A fitted model's guesses for possibly hypothetical materials (not simulated directly)

crystal  space group  case  method  remark  result
GdZrO4  Pbam, No. 55  Sc interstitial  an ML model of the study of a defect (r2SCAN, against HSE06's band edges)  further charges may be stable  defect's formation energy in mid-gap, under the growth that favours it 2.4 eV
IrSbSe  P2_13, No. 198  substitutional F impurity at the Se site, at the defect's most favorable μ limit  ML-r2SCAN with HSE06 band edges  further charges may be stable  formation energy with Fermi level in mid gap 1.9 eV
MgCdO2  Cm  In on Cd's site, in the growth that favours it most  ML-r2SCAN with HSE06 band edges  further charges may be stable  formation energy with Fermi level in mid gap -1.2 eV
BaZrO3  R-3c, No. 167  substitutional N impurity at the O site, at the defect's most favorable μ limit  ML-r2SCAN with HSE06 band edges  further charges may be stable  formation energy with Fermi level in mid gap 1.5 eV
BPO4  I-4, No. 82  H interstitial, at the defect's most favorable μ limit  ML-r2SCAN with HSE06 band edges  further charges may be stable  formation energy with Fermi level in mid gap 2.5 eV
Cu2TeS3  Cc, No. 9  Te-on-S antisite, at the defect's most favorable μ limit  ML-r2SCAN with HSE06 band edges  further charges may be stable  formation energy with Fermi level in mid gap 0.3 eV
CuInSeS  Cc  interstitial I, in the growth that favours it most  ML-r2SCAN with HSE06 band edges  further charges may be stable  formation energy with Fermi level in mid gap 3.4 eV
WMoSe4  P-6m2, No. 187  substitutional Nb impurity at the Mo site, at the defect's most favorable μ limit  ML-r2SCAN+rVV10 with HSE06 band edges  further charges may be stable  formation energy with Fermi level in mid gap -0.3 eV
SrBi6O4(PO4)4  P-1, No. 2  vacant Bi site, at the defect's most favorable μ limit  ML-r2SCAN with HSE06 band edges  further charges may be stable  formation energy with Fermi level in mid gap 1.2 eV
CdTe  P6_3mc, No. 186  substitutional Sb impurity at the Te site  an ML model of the study of a defect (r2SCAN+rVV10, against HSE06's band edges, with one trapped carrier's self-interaction removed)  further charges may be stable  defect's formation energy in mid-gap, under the growth that favours it 0.6 eV
CuTh2O6  C2/m, No. 12  Cu-on-Th antisite, at the defect's most favorable μ limit  ML-r2SCAN with HSE06 band edges  further charges may be stable  formation energy with Fermi level in mid gap 2.6 eV
Sc6WO12  R-3, No. 148  H interstitial, at the defect's most favorable μ limit  ML-r2SCAN with HSE06 band edges  further charges may be stable  formation energy with Fermi level in mid gap 0.3 eV
ThH5CS2N3  P2_12_12_1, No. 19  substitutional Zn impurity at the C site, at the defect's most favorable μ limit  ML-r2SCAN with HSE06 band edges  further charges may be stable  formation energy with Fermi level in mid gap 2.0 eV
Cs2MoO2F4  Cmc21  Mo vacancy, in the growth that favours it most  ML-r2SCAN with HSE06 band edges  further charges may be stable  formation energy with Fermi level in mid gap 5.8 eV
Cu2CdGeSe3S  Cm, No. 8  substitutional Mg impurity at the Cu site, at the defect's most favorable μ limit  ML-r2SCAN with HSE06 band edges  further charges may be stable  formation energy with Fermi level in mid gap 0.6 eV
Ga2O3  C2/m, No. 12  substitutional Ge impurity at the Ga site, at the defect's most favorable μ limit  ML-r2SCAN with HSE06 band edges  further charges may be stable  formation energy with Fermi level in mid gap -1.0 eV